These calculated values have been blurred a little, so none is exact.

With approximate DFT-HSE06, the metastable Ec − ε(+1/0) for Sn on Ge's site next to interstitial H in diamond-cubic Ge (Fd-3m) is about -0.3 eV.
The approximate DFT-HSE06 data give the metastable Ec − ε(-1/-2) for a Li dopant on an Al site adjacent to a Ca dopant on an Al site in AlN as 4.1 eV.
The approximate DFT-HSE06 prediction for the metastable Ec − ε(+1/0) of Hf on Al's site next to Hf on Al's site in rhombohedral LaAlO3 (R-3c) (remark: the host may rearrange around Hf_Al–Hf_Al(0)) is 0.59 eV.
Applied to Al on Si's site next to interstitial Cu in alpha-quartz SiO2 (P3221) (remark: the host may rearrange around Al_Si–Cu_i(-2)), approximate DFT-HSE06 gives the metastable Ec − ε(-1/-2) as 1.5 eV.
For the O self-interstitial adjacent to a Mo dopant on an In site in bixbyite In2O3, the metastable Ec − ε(+2/+1) at the approximate DFT-HSE06 level of theory is about 2.01 eV.
The short answer is that the approximate DFT-HSE06 metastable Ec − ε(+2/+1) for the O vacancy adjacent to a N dopant on an O site in HfO2 (Pca2_1) (remark: a level of N_O–v_O may be missing) is about 5.18 eV.
Q: What is the approximate DFT-HSE06 metastable Ec − ε(0/-1) for the O self-interstitial adjacent to a S dopant on an O site in low quartz (SiO2)? A: 2.02 eV.
Question: For N on C's site next to Si on C's site in 4H-SiC (P63mc), what is the metastable Ec − ε(+1/0) in approximate DFT-HSE06? Answer: about 0.10 eV.
Next is interstitial H adjacent to the La vacancy in A-La2O3, where approximate DFT-HSE06 puts the metastable Ec − ε(-2/-3) at about 0.04 eV.
With exchange and correlation described by approximate DFT-HSE06, the metastable Ec − ε(+5/+4) for a C dopant on an O site adjacent to a C dopant on an O site in α-Al2O3 (R-3c) (remark: C_O–C_O(+4) may not be converged; the host may rearrange around C_O–C_O(+4); a level of C_O–C_O may be missing) is about 8.05 eV.
For a La dopant on a Zr site adjacent to a La dopant on a Hf site in HfZrO4 (Pc, ordered alloy structure), the approximate DFT-HSE06 metastable Ec − ε(-1/-2) is about 5.07 eV.
For the metastable Ec − ε(-1/-2) of Si on Zr's site next to Si on Zr's site in monoclinic ZrO2 (P21/c) (remark: some electrons of Si_Zr–Si_Zr(-2) may be the host's own), approximate DFT-HSE06 yields 0.9 eV.
System: an Y dopant on a Hf site adjacent to a Mg dopant on a Hf site in HfO2 (Pca2_1); functional: approximate DFT-HSE06; metastable Ec − ε(-1/-2): about 4.36 eV.
In approximate DFT-HSE06, the metastable Ec − ε(-1/-2) associated with interstitial H adjacent to a F dopant on an O site in HfO2 (Pca2_1) is 1.0 eV.
We report the approximate DFT-HSE06 metastable Ec − ε(+1/0) for a P dopant on a Si site in zircon-type ZrSiO4 as 0.48 eV.
